At the ML-r²SCAN level, CuCd2AlS4 [Cm] shows a longitudinal sound velocity of 4.82 km s⁻¹.

At the ML-r²SCAN level, InScBa2As6 [Fm-3m] shows a longitudinal sound velocity of 4.04 km s⁻¹.

At the ML-r²SCAN level, ZnMg6Ge2 [P4/mmm] shows a longitudinal sound velocity of 5.50 km s⁻¹.

According to ML-r²SCAN+rVV10, SnInScF6 [P3m1] has a longitudinal sound velocity of 3.02 km s⁻¹.

At the ML-r²SCAN+U level, Pt2V2O7 [Fd-3m] shows a longitudinal sound velocity of 6.84 km s⁻¹.

According to ML-r²SCAN+U, MoHg2Co2Mn2TaO12 [C2/c] has a longitudinal sound velocity of 4.52 km s⁻¹.

At the ML-r²SCAN level, ZnCo2Pa [Fm-3m] shows a longitudinal sound velocity of 4.12 km s⁻¹.

At the ML-r²SCAN+U level, BiMnO5P [P21/c] shows a longitudinal sound velocity of 4.76 km s⁻¹.